A fitted model's guesses for materials that may not exist (not first-principles results).

C2/m NbAs2(20-1) on C2/c Ba2ZnO3(001) / ML-r²SCAN+rVV10 with HSE06 band edges (remark: this method failed a lab check) / barrier height ΦBn 1.7 eV
(111) PdPt2Cu surface in Cmmm, no. 65 / ML-r2SCAN / work function φ 5.3 eV
BaLi21CaTl7S23 in C2/c, no. 15, 300 K / ML-r2SCAN / κ_lat without phonon-isotope scattering 1.0 W m-1 K-1
Ca4U6Ga2Fe9Si21 in Cm, no. 8, neutral U-site vacancy, U-rich / ML-r2SCAN / defect formation enthalpy ΔHf 2.7 eV
non-crystalline Ge19Se12S69 (at.%) / ML-r²SCAN+rVV10 (remark: a learned potential made the glass) / ΔE_form -0.1 eV per atom
KMn2Cu2AsSe2 in P4mm, no. 99 / ML-r2SCAN / electron effective mass 0.8 m_0
(010) N4Ir4PtPd surface in Cmmm, no. 65 / ML-r2SCAN / E_surf 1.4 J/m2
C5V in Cm / ML-r2SCAN / plasma energy 2.9 eV